Values estimated by a neural network for real and hypothetical materials:

Calculations on the Au3Cu/Si(110) metal-semiconductor junction with ML-r²SCAN with HSE06 band edges (remark: this method failed a lab check) yield an E_c − E_F at the interface of 0.7 eV.
With ML-HSE06 + spin-orbit coupling, we obtain for Ge/In0.0625Al0.6875Ga0.25As0.0625P0.75Sb0.1875, strained to Si0.5Ge0.5 (001) (remark: this method failed a lab check) an electron barrier from Ge into In0.0625Al0.6875Ga0.25As0.0625P0.75Sb0.1875 of -0.2 eV.
Calculations on Pd5P8S2 (100) (P21/c) (from the bulk band edges) with ML-r²SCAN+rVV10 yield an IP of 5.8 eV.
With ML-r²SCAN with HSE06 band edges, we obtain for a Tb atom occupying a Ca lattice site in SrCa2N2 (P-3m1) (at the chemical potential limit most favorable to the defect) (remark: further charges may be stable) a midgap formation energy of 0.0 eV.